Estimated by a model fitted to DFT

estimated HSE06 predicts that interstitial Fe next to interstitial Si in diamond cubic Si (space group Fd-3m) has a binding energy of the 0 complex of 1.55 eV.
ML-predicted HSE06 gives Ga on Si's site next to interstitial H in β-Si3N4 a defect-pair binding energy for Ga_Si(-1) + H_i(+1) → Ga_Si–H_i(0) of 0.97 eV.
ML-estimated HSE06 gives beryllium substituting for aluminum next to bromine at an oxygen site in α-Al2O3 a pair binding energy (Be_Al(+1) + Br_O(+1) → Be_Al–Br_O(+2)) of 1.46 eV.
ML-predicted HSE06 gives a vacancy of O next to interstitial F in Hf0.5Zr0.5O2 in hafnia's polar orthorhombic form, with Hf and Zr in alternate (001) planes a complex binding energy for total charge -1 of 0.73 eV.
estimated HSE06 predicts that the Mn-on-In substitution in the first coordination shell of C occupying one In site in CuAu-type InGaAs2 (an ordered alloy) has an association energy for C_In(+1) + Mn_In(-1) → C_In–Mn_In(0) of 0.29 eV.
ML-HSE06 predicts that the Fe_Hf-S_O pair in monoclinic HfO2 (space group P21/c) has a complex binding energy, Fe_Hf(-1) + S_O(+2) → Fe_Hf–S_O(+1) of 1.58 eV.
ML-predicted HSE06 predicts that Sn substituting for Al beside substitutional As on the N sublattice in wurtzite AlN has a neutral complex dissociation energy of 0.58 eV.
ML-predicted HSE06 gives the S_O substitutional defect and substitutional Al on the Zr site side by side in monoclinic ZrO2 (space group P21/c) a neutral binding energy of 2.12 eV.
estimated HSE06 predicts that As on N's site next to Sr on Ga's site in wurtzite GaN (space group P63mc) has a binding energy (Fermi level at mid-gap) of -0.35 eV.
ML-HSE06 gives the nearest-neighbour configuration of a vacant Si site and interstitial Cu in SiGe, ordered as zinc blende (the real alloy is random) a binding energy evaluated at the valence band's top of 0.86 eV.
ML-HSE06 predicts that a Lu_Si substitution next to Si on the C site in 4H-SiC has a Fermi-level-dependent binding energy at mid-gap of -0.22 eV.
ML-predicted HSE06 gives a C_O substitution paired with a Be interstitial in alpha-quartz SiO2 (space group P3221) a binding energy of the complex formed via C_O(0) + Be_i(0) → C_O–Be_i(0) of 4.39 eV.
ML-estimated HSE06 predicts that the nearest-neighbour configuration of Ga at a site normally held by Zn and As on the O sublattice in wurtzite ZnO has a fixed-charge binding energy for As_O(0) + Ga_Zn(+1) → As_O–Ga_Zn(+1) of 0.26 eV.
ML-estimated HSE06 gives Si occupying one N site next to As occupying one N site in h-BN (space group P63/mmc) a binding energy of the complex formed via As_N(0) + Si_N(+1) → As_N–Si_N(+1) of 0.93 eV.
ML-predicted HSE06 gives a complex of substitutional P on the Ge sublattice and substitutional Sb on the Ge sublattice in rutile GeO2 (space group P42/mnm) a pair binding energy at total charge +2 of -0.25 eV.
ML-predicted HSE06 gives one Al atom in place of a host Ga atom as a nearest neighbour of one N atom in place of a host O atom in β-Ga2O3 (space group C2/m) a E_B (neutral) of -0.21 eV.